1. LiBiS2 in Pnnm: ML-r²SCAN+rVV10 shifted to the HSE06 gap birefringence at long wavelengths 0.29
2. Sr3CuPtO6 in C2/c: ML-r2SCAN electron density of states mass 16.6 m_e
3. LaGeBi in P-3m1: ML-r²SCAN+D4 net moment 0.000 μB/atom
4. Pb2AgUSe5 in Cmc2_1: ML-r²SCAN shifted to the HSE06 gap efficiency of an ideal solar cell 0.5 μm thick by direct absorption 26.0 %
5. ScPdSbO6 in P312: ML-r2SCAN largest harvesting figure 1.12 GPa
6. AlZrPt in Fmmm: ML-r2SCAN plasmonic quality −ε1/ε2 at 633 nm 0.08
7. K3Ca2SbO6 in C2/m: ML-r²SCAN shifted to the HSE06 gap birefringence at long wavelengths 0.033
8. In4Nb4Mo3 in C2/m: ML-r2SCAN lowest plasma frequency 2.00 eV
9. Mo4GaGeC2 in P-6m2, neutral molybdenum-site vacancy (V_{Mo}), molybdenum chemical potential at its upper limit: ML-r2SCAN change of net moment -0.01 μB
10. Zn3HfZr2N6 in C2/m: ML-r2SCAN electron density of states mass 2.02 m_e
11. Mg2BrCl3 in R-3m, S on Cl's site, in the growth that favours it most: ML-r²SCAN+rVV10 with HSE06 band edges (remark: further charges may be stable) formation energy with Fermi level at valence band top (charge +2) 0.26 eV
12. C9H9PO3S in P21/c: ML-HSE06 predicted least direct gap 4.14 eV
13. NdTe3P2Se3 in P21212: ML-r²SCAN+rVV10 Debye temperature 164 K
14. Ca2Si3O8 in P21/c: ML-r2SCAN zero point energy 89 meV/atom
15. (001) BaSrZrSe4 surface in P2_1/m, from the bulk band edges: ML-HSE06 electron affinity 1.67 eV
16. Ni2Al3CrO8 in R-3m: ML-HSE06 reflectance below the gap 0.099